ML-r²SCAN predicts that La2As in I4/mmm has an intensity reflection coefficient at 550 nm of 43 %.

ML-r²SCAN gives Ca₆Ga₂Mg₉Si₁₈Sn in R3̄m, rhombohedral an intensity reflection coefficient at 550 nm of 46 %.

ML-r²SCAN predicts that B₂CuMg₅Zn₂ in P4/mbm, tetragonal has an intensity reflection coefficient at 550 nm of 73 %.

ML-r²SCAN predicts that Al₂Hf₂NiRhSc₂ in P4̄m2, tetragonal has an intensity reflection coefficient at 550 nm of 46 %.

ML-r²SCAN gives In₃RhSc₄ in P4/mmm, tetragonal an intensity reflection coefficient at 550 nm of 48 %.

ML-r²SCAN predicts that AlCa₂Cu₃Ti₄ in P4̄m2, tetragonal has an intensity reflection coefficient at 550 nm of 53 %.

ML-r²SCAN predicts that P₂RuSe₃Y₆ in C2/m, monoclinic has an intensity reflection coefficient at 550 nm of 32 %.

ML-r²SCAN predicts that ThMg4Ga2 in Cmmm has an intensity reflection coefficient at 550 nm of 64 %.

ML-r²SCAN gives CaTa₂Y in Aea2, orthorhombic an intensity reflection coefficient at 550 nm of 54 %.

ML-r²SCAN gives Cu₇Sc₃Sn₄ in C2/m, monoclinic an intensity reflection coefficient at 550 nm of 51 %.

ML-r²SCAN gives Li₃Mg₂Zr₃ in P6₃/mcm, hexagonal an intensity reflection coefficient at 550 nm of 62 %.

ML-r²SCAN predicts that Al₁₆Ir₇Zr₆ in Fm3̄m, cubic has an intensity reflection coefficient at 550 nm of 49 %.

ML-r²SCAN gives Au₅La₄Pt₂ in P2/m, monoclinic an intensity reflection coefficient at 550 nm of 42 %.

ML-r²SCAN gives Mg14Nb3In7Ni8 in P4/mmm an intensity reflection coefficient at 550 nm of 60 %.

ML-r²SCAN gives In₂OTh₆ in P4/nmm, tetragonal an intensity reflection coefficient at 550 nm of 68 %.

ML-r²SCAN predicts that Ge₆MnSc₂ in Cmmm, orthorhombic has an intensity reflection coefficient at 550 nm of 59 %.